Machine-learning estimates for materials that may not exist (not simulated directly):

- trigonal SrMgPt2Ge2 [P-3m1, #164]: ML-r2SCAN absorption cross section per unit volume of a small sphere in water from 700 to 1350 nm 4.26 μm²/μm³
- SrSc2O4 [Fd-3m]: ML-r2SCAN universal elastic anisotropy (AU) 3.7
- Al0.625Ga0.375P/Si0.375Ge0.625 on GaAs(110): ML-HSE06 + spin-orbit coupling predicted energy gap of Al0.625Ga0.375P 1.93 eV
- trigonal Ba3MgTi2O6 [P-31m, #162]: ML-r2SCAN electronic DOS g(EF) 0.199 per eV per atom